Estimates for ideal, clean interfaces

formula  theory  remark  result
TaRu(110)/CoSi2(111)  ML-r²SCAN+rVV10  -  ideal work of separation (W_sep) 4.37 J/m2
MoN(10-10)/ZrTe3(001)  ML-r²SCAN+rVV10  -  ideal work of separation (W_sep) 0.81 J/m2
V(110) on MoSi2(101) (molybdenum disilicide structure)  ML-r²SCAN+rVV10  this method has passed no lab check, and failed one on pairs that react  separation work 4.59 J/m2
Fm-3m Co2FeGa(100) on Pna21 CdP2(100)  ML-r²SCAN+rVV10  this method failed a lab check: work of separation  ideal work of separation (W_sep) 1.81 J/m2